Please note that all values here are machine-learned estimates of the indicated method's results, not actual calculations or measurements. Some random noise has been added.

Going by estimated HSE, the neutral-pair binding energy for an adsorbed fluorine atom taken up by an empty Te lattice site in 1L-MoTe$_{2}$ should be 2.96 eV.
Here the pairing energy (neutral pair from neutral constituents, isolated defects minus complex) for Sb on O's site next to interstitial Co in bixbyite In2O3 (Ia-3) is given by estimated HSE as about 1.8 eV.
The estimated HSE functional places the pairing energy for neutral pair from neutral constituents (isolated defects minus complex) for a defect pair of interstitial aluminum and interstitial gold (Alᵢ–Auᵢ) in fluorite ceric oxide at about 2.3 eV.
Evaluating the pair binding energy (> 0 is attractive) for neutral pair from neutral constituents for a V_Hf-Sr_Si pair in zircon-type HfSiO4 with estimated HSE gives 4.40 eV.
The estimated HSE result for the E_bind for neutral pair from neutral constituents (energy released on pairing) of a phosphorus substitutional on oxygen adjacent to molybdenum in an interstitial position in cubic Sc₂O₃ is about 3.9 eV.
The estimated HSE value of the pair binding energy (positive if bound) for neutral defects for the oxygen interstitial adjacent to the carbon interstitial in zinc-blende boron nitride is 3.00 eV.
The complex binding energy (isolated defects minus complex) for neutral pair from neutral constituents for the (Ga_Zr–Y_Zr) defect complex in monoclinic ZrO2 (P21/c, #14), according to estimated HSE, is 0.5 eV.
System: Se substituting for F neighboring Mo substituting for Ca (SeF–MoCa) in fluorite calcium fluoride; functional: estimated HSE; binding energy E_b (> 0 is attractive) for neutral defects: 6.2 eV.
Note that the estimated HSE binding energy E$_b$ for neutral defects (energy cost of separating the pair) for a complex of an Ag interstitial and a Ni substitutional on Al ($\mathrm{Ag_{i}}$–$\mathrm{Ni_{Al}}$) in rhombohedral perovskite lanthanum aluminum oxide is 1.36 eV.
The table lists the estimated HSE association energy for neutral pair from neutral constituents (energy cost of separating the pair) for interstitial Co next to interstitial Au in 2H-molybdenum disulphide (P6$_3$/mmc, no. 194) as 1.02 eV.
For the complex formed by a Co interstitial defect and a Pd interstitial defect in hafnon (HfSiO4), the binding energy (positive if they attract) (between neutral defects) at the estimated HSE level of theory is 1.6 eV.
Next is the Y-Pd pair (Y_C–Pd_C) in carbon (Fd3̄m, cubic), where estimated HSE puts the association energy for neutral defects (energy released on pairing) at 2.0 eV.
In the case of Si on Se's site next to interstitial Au in 2H-WSe2 (P63/mmc), the binding energy (positive if they attract) (between neutral defects) from estimated HSE is 2.03 eV.
Estimated HSE predicts the binding energy (positive if they attract) (between neutral defects) for the P–Sc complex (P_Sb–Sc_i) in zinc-blende GaSb (F-43m, cubic) to be 0.2 eV.
The value we adopt for the estimated HSE complex binding energy (> 0 is attractive) for neutral defects of the complex formed by molybdenum incorporated on the indium sublattice and an indium vacancy in CuAu-I ordered In0.5Ga0.5As (P-4m2, No. 115, an ordered alloy) is 0.8 eV.
For the pairing energy for neutral defects (isolated defects minus complex) of the H–C complex (H_N–Cᵢ) in c-boron nitride, estimated HSE yields 6.82 eV.
In the estimated HSE description of Te on O's site next to interstitial Pd in hexagonal La2O3 (P-3m1), the E_b for neutral defects (energy released on pairing) is 0.3 eV.
